# Output of a DFT surrogate

When orthorhombic HfInSc4 in #65 is calculated with ML-r2SCAN, the universal anisotropy is 1.40. We ran ML-r2SCAN on Zr2IrSn in P21/m and found that its spectral reflectance R(λ) at 550 nm is 47.8 %. When CsY4GaN8 in Imm2 is calculated with ML-r2SCAN, the electron polaron mass is 1.48 m_0. We ran ML-r2SCAN on a (011) slab of orthorhombic CaO3Pt in #63 and found that its average surface stress (fxx + fyy)/2 (positive in tension) is 1.54 N/m.